Pd5B2 on AlSb(001) / ML-r²SCAN with HSE06 band edges (remark: this method failed a lab check) / electron barrier: 1.0 eV